Estimates, from a fitted model

compound | ML-estimated average volume per atom [Å³ per atom]
Li2Zn3Se4S12 | 22.6
potassium metagermanate (P21/c) | 17.29
MnI2·2H2O | 17.53
K2Sc2B2S7 (P321) | 22.6
TaSe1.7S0.3 | 21.6
AgC3N4H6F | 10.37
Ni3Sn2S7 | 17.80
Si4Pb9Se3O23 | 15.81
Cd14Ge5O24 | 13.58
PINF (Cmc21) | 23.2
VAgP6Se16O6F30 | 18.11
Al2NiSe8Si2 | 23.8
Ce2Sn5Ir3 | 21.7
MgCo3N | 10.87
La0.4Pr0.6Se2 | 25.4
GdLa2ClO4 | 17.65
Rb3RuO4 | 19.91
Al3Sb5F12 | 16.92
GaAs3Pt5 (P63/mcm) | 16.19
CuF6C6Br2N4Cl2 | 16.91
K2Li14Ti3O14 | 10.26
CsTcTiBrO4 | 19.28
SrInGeF | 22.1
WH12PdN4O4 | 9.57